Surrogate-model predictions

ML-predicted HSE06 predicts that Cd occupying one Hf site as a nearest neighbour of Al substituting for Hf in baddeleyite-type HfO2 has a binding energy for all-neutral constituents of 1.25 eV.